These calculated values have been blurred a little, so none is exact.

We consider a ferroelectric orthorhombic HfO2(210)/Ta2O5(100) junction, for which the approximate r2SCAN+rVV10 work of interfacial separation is about 1.6 J/m2.
With approximate r2SCAN (VASP, on a learned potential's structure, cutoff ev: 450, mesh ang: 32, semicore: True), the grain boundary segregation energy per defect for model 2 of the (10-14) boundary between Ru grains with the most tightly packed atom removed is -2.11 eV.
Here the E_b for Fermi level at the conduction band minimum (positive if bound) for a complex of a native O interstitial and a native O interstitial in orthorhombic hafnium(IV) oxide (HfO2) (Pca2_1) (remark: O_i–O_i(-4) may not be converged) is given by approximate HSE06 hybrid DFT as about 0.6 eV.
Turning to P for Si in plane 3 (site 1, with 4 Si as neighbours) at a contact of amorphous Ti0.33Si0.67 on Si, sample 4, the approximate HSE06 with spin–orbit coupling change in electron Schottky barrier height amounts to -0.8 eV.
Estimated migration barrier for 3D percolation for Au hopping between interstitial positions in gallium monophosphide (GaP) (singly positive) (approximate r2SCAN meta-GGA): about 0.7 eV.
System: PbO on BN; functional: approximate r2SCAN+rVV10 with HSE06 band edges; conduction band discontinuity ΔE_c (positive if higher in PbO): about -0.56 eV.
Density functional theory with approximate r2SCAN meta-GGA puts the (0/-2) charge transition level above the VBM for Si-site C in α-quartz silicon(IV) oxide (P3_221) (remark: some electrons of C_Si(-2) may be the host's own; the host may rearrange around C_Si(-2)) at 6.8 eV.
The value we adopt for the approximate HSE06 hybrid DFT (-1/-2) charge transition level below the CBM of B on C's site next to Be on C's site in C (Fd-3m) is 1.7 eV.
The table lists the approximate r2SCAN meta-GGA minimum computed energy of the pair at 3.62 Å relative to the pair at its shortest separation (total charge -1) for F on O's site next to Mg on Si's site in α-quartz SiO2 (P3221) as about 2.63 eV.
The approximate r2SCAN meta-GGA grain boundary segregation free energy for bromine in cobalt at 550 K is about -1.53 eV.
Checked the approximate r2SCAN meta-GGA E_b for C_O^0 + P_Si^+1 → (C_O–P_Si)^+1 (positive if bound) for a complex of O-site C and Si-site P in α-quartz silicon(IV) oxide (P3_221) and got about 0.6 eV.
In the case of the GaAs/Ge(001) heterojunction with Si replacing an interfacial Ge atom (impurity sheet density 1.55×10¹⁴ cm⁻²), the E(Ge site, 7th Ge atomic layer) − E(main interface site) from approximate r2SCAN meta-GGA is about 0.09 eV.
If approximate r2SCAN+rVV10 is used for monolayer SnSe on Hf(0001) (remark: the sheet didn't stay whole), the resulting unrelaxed W_sep is about 4.71 J/m2.
The approximate HSE06 hybrid DFT functional places the E_b for neutral defects (positive if bound) for a complex of O-site F and a H interstitial defect in wurtzite beryllium monoxide at about 5.19 eV.
Approximate r2SCAN+rVV10 with HSE06 band edges predicts the valence band discontinuity ΔE_v (positive if higher in La2SiO5) for the La2SiO5(10-1)/KF(100) heterointerface to be 2.30 eV.
Evaluating the highest transition state energy for dopant hopping for vacancy-mediated Zn diffusion on the Al sublattice in aluminium nitride (AlN) (net charge -4) (remark: The guest and the vacancy have formal charges of one sign, so they may repel, and be kept together only by the definition) with approximate HSE06 hybrid DFT gives about 1.4 eV.
